# Neural-network predictions (not simulated directly)

When the MoSi₂(110)–ZrNCl monolayer interface is calculated with ML-r2SCAN+rVV10, the unrelaxed work of separation is 0.40 J/m². When β-Ga2O3/β-Al1.5In0.5O3 on β-Al1.25Ga0.75O3(001) is calculated with an ML model of a dielectric-dependent hybrid + SOC (remark: this method failed a lab check), the electron barrier from the first layer into the second is 0.75 eV. We ran ML-r²SCAN on a neutral Cu-site vacancy in SnCu₂Se₂O [Cc, No. 9] (Cu-rich regime) and found that its formation energy is 0.13 eV. We ran ML-r2SCAN with hybrid band edges on amorphous Hf0.8Sc0.2O1.9 on GaN (remark: a learned potential made the glass; this method failed a lab check) and found that its electron barrier is 1.86 eV. When an amorphous SiO₂/HfO₂ gate stack with 75% Cs–25% Ti oxide dipole layer is calculated with ML-r²SCAN (remark: a learned potential made the glass; this method failed a lab check; the HfO2 is largely crystalline), the threshold shift is -1.722 V. We ran ML-r²SCAN on Hf12Fe5Co7 [Im-3m] and found that its phonon-limited resistivity at 300 K is 17.1 μΩ cm. When WMoO2S2 [Pm] (temperature: 300) is calculated with ML-r2SCAN+rVV10, the mean lattice thermal conductivity with one isotope of each element at 300 K by the Boltzmann equation in r2SCAN is 76 W/(m K). We ran ML-r2SCAN+rVV10 on Ta₃Y₆Li₃Te₁₆ [Pm3̄m, No. 221] and found that its plasma frequency is 1.65 eV. We ran ML-r²SCAN on amorphous Si48B41Ti11 oxide (remark: a learned potential made the glass) and found that its static dielectric constant is 4.32. When ZrAl₃ in contact with GaN(101̄0) is calculated with ML-r2SCAN with HSE06 band edges (remark: this method failed a lab check), the electron barrier is 0.72 eV. When Si–B–C glass (70 at.% Si, 13 at.% B and 17 at.% C, density 2.208 g/cm³) is calculated with ML-r2SCAN+rVV10 (remark: a learned potential made the glass), the formation energy is 0.35 eV/atom. When RhCoAl₅Y₂La [P4/nmm, No. 129] is calculated with ML-r²SCAN, the bulk modulus is 82 GPa. When MgEr in contact with CdZnTe₂(001) is calculated with ML-r²SCAN, the interface energy is -1.05 J/m². We ran ML-r2SCAN+rVV10 on Ga₂PbI₂Br₂ [P3, No. 143] and found that its electron effective mass is 0.51 electron masses. When bilayer CdTeS₃ is calculated with ML-r2SCAN+rVV10 (remark: this method failed a lab check), the work of separation is 0.421 J/m². We ran ML-r²SCAN on VSn2 on BAs(110) and found that its interface energy is 1.16 J/m². We ran ML-r2SCAN+U on NiCdBaF₆ [P3̄1c, No. 163] (remark: without LO-TO splitting) and found that its highest zone-center phonon is 447 cm⁻¹. We ran ML-PBEsol on pyrite-type osmium ditelluride and found that its phonon-limited resistivity at 300 K is 38.6 μΩ cm. We ran ML-r2SCAN+rVV10 on Ge₀.₃₇Te₀.₃₁Se₀.₃₂ glass (remark: a learned potential made the glass) and found that its formation energy is -0.06 eV/atom. We ran ML-r²SCAN on the (001) surface of Mg2SiO4 [I4/mmm] (from the bulk band edges) and found that its ionization energy is 5.56 eV. When the BaO-terminated cubic perovskite-type BaTiO₃(001)–Mg(0001) interface is calculated with ML-r2SCAN+rVV10 (remark: this method failed a lab check), the work of separation is 0.52 J/m². When amorphous Si68Mg26Zr6 oxynitride with 32% N is calculated with ML-r2SCAN+rVV10 (remark: a learned potential made the glass), the Young's modulus is 129 GPa. We ran ML-r2SCAN+rVV10 with HSE06 band edges on Fm-3m Cu(100) on Pnma PbBr2(100) (remark: this method failed a lab check) and found that its electron barrier is 1.07 eV. When a dilute Al solute in Ca [Im-3m] is calculated with ML-r²SCAN, the heat of solution from its element is 0.03 eV.